compound; symmetry; theory; remark; result
rhombohedral La12AgPt32Au3; R3; ML-r2SCAN; -; ħω_p 2.13 eV
InP/In0.5625Al0.4375As on AlAs0.4375Sb0.5625(001); -; ML-HSE06 + spin-orbit coupling; this method failed a lab check; conduction band offset Ec(In0.5625Al0.4375As) − Ec(InP) 0.12 eV
ScRh3–4H-SiC (0001) interface; -; ML-r2SCAN; -; interfacial energy γ 0.52 J m⁻²
triclinic K4HfGe2Os2Cl8O10; P-1; ML-r2SCAN; -; static relative permittivity 7.3